Sr4Pd3Ge (space group Pmm2) by ML-r2SCAN meta-GGA -> interband contribution to ε2 at 1.25 eV 15.7
AgCu2AsS4 (space group P1) by ML-r2SCAN meta-GGA -> specific heat cv at 298 K 0.420 J g⁻¹ K⁻¹
silver aluminum telluride (space group P-4m2), I_{Te} by ML-r²SCAN+rVV10 with HSE06 band edges (remark: further charges may be stable) -> (0/+1) CTL below the CBM 0.12 eV
Cu5Ge2 (space group Cmcm) by ML-r2SCAN meta-GGA -> density of states at the Fermi level 0.333 per eV per atom
NaCaTaO4 (space group Cmcm) by ML-r2SCAN meta-GGA -> specific heat cv at 298 K 0.449 J g⁻¹ K⁻¹
PdGaF6 (space group P-1) by ML-r2SCAN meta-GGA -> electron density-of-states effective mass 10.5 m_e
MnFeSiO5 (space group Pnnm) by ML-r²SCAN+U -> bandgap pressure coefficient αP -11 meV/GPa
K2CoSe2 (space group Ibam) by ML-HSE06 hybrid DFT -> Δn 0.254